Calculated results with some random noise added

* HfZrO4 (space group Pc), Al on Hf's site next to interstitial H, an ordered alloy: approximate HSE06 complex binding energy ((Al(Hf)-H(i))[0] formed from Al(Hf)[−] + H(i)[+], positive = bound) 0.53 eV
* baddeleyite-type hafnium(IV) oxide, v(O)–Mg(Hf) center: approximate HSE06 complex binding energy ((Mg(Hf)-v(O))[2−] formed from Mg(Hf)[2−] + v(O)[0], positive = bound) 0.36 eV
* zincblende zinc monosulfide, O(i) migration, charge state -2: approximate r2SCAN migration barrier for 3D percolation 1.67 eV
* 2H-moly disulfide, v(S)–Cl(S) center: approximate HSE06 complex binding energy (neutral defects, positive = bound) 0.89 eV